Machine-learning estimates, not calculations

crystal	space group	case	functional	remark	result
Al2O3	-	Na_Al with a neighbouring V_Al carrying total charge -5, corundum	ML-predicted r2SCAN	-	migration barrier 2.51 eV
monoclinic Ga2O3	-	Cl at an interstitial site directly beside the P_O substitutional defect	ML-estimated HSE06	-	equilibrium binding energy at the host's own trapped hole's level -0.58 eV
GaN	P63mc	Ni interstitial, q = +1, wurtzite	ML-estimated r2SCAN	-	long-range migration barrier 0.82 eV
zinc-blende SiC	-	complex of Se in place of one C atom and an O atom at an interstitial site	ML-HSE06	shallow levels aren't counted	E(+2/+1) − E_VBM 2.19 eV
alpha-quartz SiO2	-	nearest-neighbor pair of an extra, interstitial Si atom and C on the Si site	ML-predicted HSE06	-	binding energy in the neutral charge state 2.94 eV
silicon	-	Pd in place of one Si atom next to a Si interstitial	surrogate HSE06	-	binding energy of the neutral pair 2.47 eV
NiSi2	Fm-3m	N on the Si site paired with a Si vacancy, fluorite-type	estimated r2SCAN	-	migration barrier 1.67 eV
bulk hexagonal BN	-	complex of C substituting for B and Se at a N site	ML-HSE06	-	fixed-charge binding energy for C_B(+1) + Se_N(+1) → C_B–Se_N(+2) -1.15 eV
zinc-blende GaSb	-	+1 state of Na_Ga with a neighbouring V_Ga	estimated r2SCAN	-	migration barrier 1.64 eV
HfO2	-	Re on interstitial sites [+2], polar orthorhombic	estimated r2SCAN	-	migration energy 2.84 eV
bixbyite In2O3	Ia-3	nearest-neighbor pair of Be at an In site and Al at an In site	estimated HSE06	-	binding energy evaluated at mid-gap -0.01 eV
rutile TiO2	P42/mnm	C_O-K_Ti complex	ML-estimated HSE06	-	energy released by the reaction C_O(+1) + K_Ti(-3) → C_O–K_Ti(-2) 0.71 eV
wurtzite ZnO	-	nearest-neighbour pair of Ta at a site normally held by Zn and the K-on-Zn substitution	ML-estimated HSE06	shallow levels aren't counted	transition level above valence band (+2/+1) 2.19 eV
ZrO2	P42/nmc	interstitially diffusing Mo in the +6 charge state, tetragonal	ML-r2SCAN	-	migration barrier 3.06 eV
Hf0.5Zr0.5O2 in hafnia's polar orthorhombic form, with Hf and Zr in alternate (001) planes	-	Sr substituting for Hf and one Sr atom in place of a host Zr atom on neighbouring sites	ML-estimated HSE06	-	binding energy (positive if they attract) (Sr_Hf(+1) + Sr_Zr(0) → Sr_Hf–Sr_Zr(+1)) 0.85 eV
tetragonal SrTiO3	-	one Ti atom in place of a host Sr atom directly beside N at an interstitial site	ML-predicted HSE06	-	binding energy for E_F pinned at mid-gap 0.79 eV
quartz-type GeO2	-	As_O substitutional defect adjacent to Sn at a site normally held by Ge	surrogate HSE06	-	complex binding energy with E_F at the host's own trapped hole's level 1.32 eV
rutile SnO2	-	Nb at a site normally held by Sn and I occupying one O site on neighbouring sites	estimated HSE06	shallow levels aren't counted	+4/+2 charge-state transition energy above the VBM 0.2 eV
AlN	P63mc	vacancy-mediated Li diffusion, wurtzite, on Al's site, paired with a vacancy of Al, charge -5	ML-predicted r2SCAN	-	migration barrier 2.06 eV
zinc-blende ZnS	-	one Si atom in place of a host Zn atom paired with an interstitial H atom at nearest-neighbour distance	ML-estimated HSE06	-	binding energy for Si_Zn(+2) + H_i(-1) → Si_Zn–H_i(+1) 1.83 eV
zinc-blende ZnTe	-	mobile interstitial He with charge +2	estimated HSE06	-	migration barrier 0.78 eV
diamond	-	O_int with charge 0	ML-predicted r2SCAN	-	migration barrier 3.29 eV
diamond-cubic Ge	No. 227	substitutional vanadium next to substitutional Zn	estimated HSE	-	binding energy (positive if they attract) (vanadium_Ge(+1) + Zn_Ge(-2) → vanadium_Ge–Zn_Ge(-1)) 0.91 eV
HfSiO4	I41/amd	Y substituting for Si paired with one C atom in an interstitial position at nearest-neighbour distance	ML-HSE06	-	binding energy (positive if they attract) (Y_Si(-1) + C_i(+1) → Y_Si–C_i(0)) 1.05 eV